Surrogate-model predictions

ML-HSE06 run on quartz (SiO2) (space group P3221), interstitial Be atom adjacent to a single O interstitial (remark: shallow levels aren't counted) finished: transition level above valence band (-1/-2) = 6.99 eV
estimated HSE06 run on monoclinic HfO2, Li in place of one Hf atom paired with a Zr atom occupying a Hf site (remark: shallow levels aren't counted) finished: location of ε(-1/-3) above the valence band edge = 1.73 eV
ML-predicted HSE06 run on β-Si3N4, single P atom replacing Si next to the Nb-on-Si substitution (remark: shallow levels aren't counted) finished: energy of the -2/-3 transition above the valence band top = 5.2 eV
surrogate HSE06 run on m-ZrO2, complex of substitutional Ba on the Zr sublattice and S on the O site (remark: shallow levels aren't counted) finished: thermodynamic +2/0 level above the valence band = 2.09 eV
estimated HSE06 run on bulk 2H-WSe2, vacancy left by a missing W atom and one Ni atom in an interstitial position on neighbouring sites (remark: shallow levels aren't counted) finished: transition level for -2/-3 relative to the VBM = 1.4 eV
ML-estimated HSE06 run on α-Al2O3, Ti-on-Al substitution adjacent to Li on the Al sublattice (remark: shallow levels aren't counted) finished: 0/-1 level, VBM-referenced = 1.02 eV
estimated HSE06 run on anatase TiO2, nearest-neighbour pair of Mg on the Ti sublattice and Hf substituting for Ti (remark: shallow levels aren't counted) finished: ε(0/-2) above the valence band maximum = 1.15 eV
estimated HSE06 run on fluorite CeO2, complex of La substituting for Ce and N at an O site (remark: shallow levels aren't counted) finished: thermodynamic charge transition level (+6/+4) from the valence band = 0.68 eV
estimated HSE06 run on InGaZnO4 (space group P2/m), S substituting for O beside P substituting for Zn, an ordered alloy (remark: shallow levels aren't counted) finished: position of the +7/+5 level above the VBM = 0.01 eV
surrogate HSE06 run on wurtzite ZnO (space group P63mc), complex of gallium replacing an oxygen atom and an iron interstitial (remark: shallow levels aren't counted) finished: E(+2/+1) − E_VBM = 1.01 eV
ML-HSE06 run on quartz-type GeO2, Nb_Ge-Ti_Ge complex (remark: shallow levels aren't counted) finished: ε(+1/0) − E_V = 4.54 eV
ML-estimated HSE06 run on orthorhombic Si2N2O, Cl on O's site next to O on Si's site (remark: shallow levels aren't counted) finished: ε(-2/-3) above the valence band maximum = 5.16 eV
ML-HSE06 run on 4H-SiC, nearest-neighbour pair of one Pd atom in place of a host Si atom and the Mg-on-Si substitution (remark: shallow levels aren't counted) finished: transition level above valence band (+1/0) = 0.22 eV
ML-predicted HSE06 run on bixbyite In2O3, Si_In-Si_O complex (remark: shallow levels aren't counted) finished: transition level above valence band (+7/+5) = 0.88 eV
surrogate HSE06 run on hafnon, HfSiO4, nearest-neighbour pair of P on the Si sublattice and substitutional Fe on the Si site (remark: shallow levels aren't counted) finished: thermodynamic -1/-3 level above the valence band = 6.14 eV
ML-estimated HSE06 run on zinc-blende GaAs, Al on Ga's site next to Re on Ga's site (remark: shallow levels aren't counted) finished: transition level above valence band (0/-1) = 1.26 eV
ML-estimated HSE06 run on wurtzite AlN, substitutional Te on the N sublattice next to interstitial N (remark: shallow levels aren't counted) finished: transition level for +2/+1 relative to the VBM = 1.79 eV
surrogate HSE06 run on Hf0.5Zr0.5O2 in hafnia's polar orthorhombic form, with Hf and Zr in alternate (001) planes, single Ca atom replacing Hf paired with an extra O atom between lattice sites at nearest-neighbour distance (remark: shallow levels aren't counted) finished: transition level above valence band (0/-2) = 1.59 eV
ML-estimated HSE06 run on silicon, Al_Si substitutional defect directly beside substitutional Ag on the Si site (remark: shallow levels aren't counted) finished: energy of the 0/-1 transition above the valence band top = 0.62 eV
surrogate HSE06 run on germanium, C on the Ge site paired with Te on the Ge site (remark: shallow levels aren't counted) finished: transition level above valence band (+1/0) = 0.5 eV
ML-predicted HSE06 run on C (space group Fd-3m), P in place of one C atom next to a Pd atom occupying a C site (remark: shallow levels aren't counted) finished: ε(0/-1) − E_V = 2.91 eV
surrogate HSE06 run on beta-Ga2O3, empty O lattice site as a nearest neighbour of the Ta_Ga substitutional defect (remark: shallow levels aren't counted) finished: ε(+2/+1) referenced to the valence band edge = 3.05 eV
surrogate HSE06 run on zinc-blende InP (space group F-43m), complex of tellurium replacing a phosphorus atom and an extra, interstitial phosphorus atom (remark: shallow levels aren't counted) finished: location of ε(+1/0) above the valence band edge = 0.69 eV
ML-HSE06 run on GaN (gallium nitride), defect pair of a K interstitial and a vanadium interstitial (remark: shallow levels aren't counted) finished: (4+/3+) level relative to the valence band maximum = 0.86 eV
ML-HSE06 run on wurtzite BeO, complex of Se at an O site and Ti on the Be site (remark: shallow levels aren't counted) finished: E(-2/-3) − E_VBM = 9.42 eV
ML-predicted HSE06 run on C-type Sc2O3, In on Sc's site next to Y on Sc's site (remark: shallow levels aren't counted) finished: transition level above valence band (0/-2) = 5.4 eV
ML-predicted HSE06 run on zinc-blende ZnSe, Ca_Zn-H_i pair (remark: shallow levels aren't counted) finished: position of the +1/-1 level above the VBM = 1.75 eV
ML-predicted HSE06 run on fluorite CaF2, one Na atom in an interstitial position immediately neighbouring the N interstitial (remark: shallow levels aren't counted) finished: +2/+1 ionization level above the VBM = 3.14 eV
ML-predicted HSE06 run on bixbyite Y2O3, Be interstitial next to substitutional Si on the Y site (remark: shallow levels aren't counted) finished: transition level for +3/+1 relative to the VBM = 3.78 eV
ML-HSE06 run on hexagonal La2O3, complex of the Sn-on-La substitution and one F atom in place of a host O atom at nearest-neighbour separation (remark: shallow levels aren't counted) finished: ε(-2/-4) − E_V = 4.97 eV
ML-HSE06 run on zircon (ZrSiO4), V_Zr vacancy beside substitutional C on the O sublattice (remark: shallow levels aren't counted) finished: +4/+2 ionization level above the VBM = 1.37 eV
ML-predicted HSE06 run on ZnTe (space group F-43m), Li at an interstitial site paired with Al on the Zn sublattice at nearest-neighbour distance (remark: shallow levels aren't counted) finished: thermodynamic +2/0 level above the valence band = 2.17 eV